A fitted model's guesses for real and hypothetical materials (not calculations):

Ca4SiO6 (space group R-3c), Ca and Si on each other's sites, charge: 0
functional: ML-r2SCAN meta-GGA
energy cost of swapping two nearby atoms: 4.0 eV

Pt5HfP (space group P4/mmm), Hf and Pt on each other's sites, charge: 0
functional: ML-r2SCAN meta-GGA
energy cost of swapping two nearby atoms: 2.7 eV

Pb4ZrRu3O12 (space group I4mm), Ru and Zr on each other's sites, charge: 0
functional: ML-r2SCAN meta-GGA
energy cost of swapping two nearby atoms: 0.2 eV

Nb6RhSn (space group Pm-3), Nb and Rh on each other's sites, charge: 0
functional: ML-r2SCAN meta-GGA
energy cost of swapping two nearby atoms: 0.2 eV

MgPd2Ag10 (space group Fmmm), Ag and Pd on each other's sites, charge: 0
functional: ML-r2SCAN meta-GGA
energy cost of swapping two nearby atoms: -0.1 eV

SrYCuS3 (space group Cmcm), S and Sr on each other's sites, charge: 0
functional: ML-r2SCAN+rVV10
energy cost of swapping two nearby atoms: 5.7 eV

Ti6VSb (space group Amm2), Sb and Ti on each other's sites, charge: 0
functional: ML-r2SCAN+rVV10
energy cost of swapping two nearby atoms: 1.2 eV

TlCaTiNbO6 (space group Pnc2), Tl and Ca on each other's sites, charge: 0
functional: ML-r2SCAN meta-GGA
energy cost of swapping two nearby atoms: 0.7 eV

Cr7Mo (space group Im-3m), Mo and Cr on each other's sites, charge: 0
functional: ML-r2SCAN meta-GGA
energy cost of swapping two nearby atoms: 0.0 eV

Tm3BiO7 (space group P212121), Tm and Bi on each other's sites, charge: 0
functional: ML-r2SCAN+U
energy cost of swapping two nearby atoms: 1.4 eV

Ba2Ca4Zn7Ga11 (space group Ama2), Ga and Zn on each other's sites, charge: 0
functional: ML-r2SCAN meta-GGA
energy cost of swapping two nearby atoms: 0.0 eV

Ag2HgSiSe4 (space group I-42m), Ag and Hg on each other's sites, charge: 0
functional: ML-r2SCAN+rVV10
energy cost of swapping two nearby atoms: 0.1 eV

Hg4TeSe3 (space group P-43m), Hg and Te on each other's sites, charge: 0
functional: ML-r2SCAN+rVV10
energy cost of swapping two nearby atoms: 2.0 eV

In5Ir3 (space group C2/c), In and Ir on each other's sites, charge: 0
functional: ML-r2SCAN meta-GGA
energy cost of swapping two nearby atoms: 1.7 eV

Cu3Mo (space group Pmmn), Cu and Mo on each other's sites, charge: 0
functional: ML-r2SCAN meta-GGA
energy cost of swapping two nearby atoms: 1.2 eV

Ti3InN (space group Cmmm), Ti and In on each other's sites, charge: 0
functional: ML-r2SCAN meta-GGA
energy cost of swapping two nearby atoms: 2.7 eV